Machine-learning estimates, not calculations

Pd3Te2(110)/IrSi(101) stack / ML-predicted r2SCAN+rVV10 / ideal work of separation: 2.56 J/m²
VTc(110)/Na3OCl(110) stack / ML-predicted r2SCAN+rVV10 (remark: this method failed a lab check: work of separation) / ideal work of separation: 0.49 J/m²
V2AlC(10-10)/Cr3Si(100) stack / ML-predicted r2SCAN+rVV10 / ideal work of separation: 3.12 J/m²
film of CuAu(101) on antifluorite-type Li2O(110) / ML-predicted r2SCAN+rVV10 (remark: this method failed a lab check: a work of adhesion's change between two substrates) / ideal work of separation: 1.17 J/m²
NbRh3(110)/YIr2(110) stack / ML-predicted r2SCAN+rVV10 / ideal work of separation: 5.39 J/m²
P-421m BaSe3(101) on I4/mmm Sr4As2O(101) / ML-predicted r2SCAN+rVV10 / ideal work of separation: 0.99 J/m²
ErSb(100)/CrO2(101) stack / ML-predicted r2SCAN+rVV10 / ideal work of separation: 2.23 J/m²
Al(100)/Rh(100) stack / ML-predicted r2SCAN+rVV10 / ideal work of separation: 5.74 J/m²
C2/c LiTa3O8(110) on P3221 SiO2(10-10) / ML-predicted r2SCAN+rVV10 / ideal work of separation: 1.81 J/m²
Pt3Sn(111) on PtSi(210) (MnP structure) / ML-predicted r2SCAN+rVV10 (remark: this method has passed no lab check, and failed one on pairs that react) / ideal work of separation: 2.86 J/m²
Ni3Si(110)/LaGa2(10-12) stack / ML-predicted r2SCAN+rVV10 / ideal work of separation: 3.38 J/m²
Na(110)/ThNi2(10-11) stack / ML-predicted r2SCAN+rVV10 / ideal work of separation: 0.93 J/m²
film of Os(0001) on Al2O3(01−12) (corundum type) / ML-predicted r2SCAN+rVV10 (remark: this method failed a lab check: a work of adhesion's change between two substrates) / ideal work of separation: 1.5 J/m²
Sc3InN(110)/AgGaTe2(110) stack / ML-predicted r2SCAN+rVV10 (remark: this method failed a lab check: work of separation) / ideal work of separation: 2.17 J/m²
Fm-3m HfN(100) on R-3m Bi2GeTe4(0001) / ML-predicted r2SCAN+rVV10 (remark: this method failed a lab check: work of separation) / ideal work of separation: 1.12 J/m²
P63/mmc Mg(0001) on P4/mmm FePt(100) / ML-predicted r2SCAN+rVV10 / ideal work of separation: 3.29 J/m²
PdAs2(100)/ZnTiO3(0001) stack / ML-predicted r2SCAN+rVV10 (remark: this method failed a lab check: work of separation) / ideal work of separation: 0.68 J/m²
TaS3(10-2)/Hf2Si(001) stack / ML-predicted r2SCAN+rVV10 / ideal work of separation: 2.96 J/m²
Cmce CoGe2(110) on Pnnm CrB4(001) / ML-predicted r2SCAN+rVV10 / ideal work of separation: 3.5 J/m²
CdBr2(0001)/Ge(111) stack / ML-predicted r2SCAN+rVV10 / ideal work of separation: 0.35 J/m²
I41/a BaMoO4(001) on R-3m NaYS2(10-14) / ML-predicted r2SCAN+rVV10 / ideal work of separation: 0.88 J/m²
RuAl(110)/monoclinic Al2O3(100) stack / ML-predicted r2SCAN+rVV10 (remark: this method failed a lab check: work of separation) / ideal work of separation: 0.85 J/m²
Cu3Sn(001)/Al(100) stack / ML-predicted r2SCAN+rVV10 / ideal work of separation: 1.86 J/m²
Ir(111)/Bi2Ir2O7(100) stack / ML-predicted r2SCAN+rVV10 / ideal work of separation: 1.81 J/m²
P-3m1 PtTe2(0001) on P213 CoSi(111) / ML-predicted r2SCAN+rVV10 / ideal work of separation: 1.71 J/m²
ScAl3(111)/PrPt2(111) stack / ML-predicted r2SCAN+rVV10 / ideal work of separation: 3.47 J/m²
SrS2(112)/rhombohedral CuAlO2(01-12) stack / ML-predicted r2SCAN+rVV10 / ideal work of separation: 1.37 J/m²
HfW2(111)/Ag(111) stack / ML-predicted r2SCAN+rVV10 / ideal work of separation: 3.19 J/m²
HoMg(100)/ScAl3(100) stack / ML-predicted r2SCAN+rVV10 / ideal work of separation: 2.49 J/m²
Ce(001) on Si-ended V3Si(111) (A15 structure) / ML-predicted r2SCAN+rVV10 (remark: this method has passed no lab check, and failed one on pairs that react) / ideal work of separation: 3.2 J/m²
InTe(100)/ZnAl2S4(100) stack / ML-predicted r2SCAN+rVV10 (remark: this method failed a lab check: work of separation) / ideal work of separation: 0.27 J/m²
orthorhombic SrZrO3(001)/SrF2(110) stack / ML-predicted r2SCAN+rVV10 / ideal work of separation: 0.93 J/m²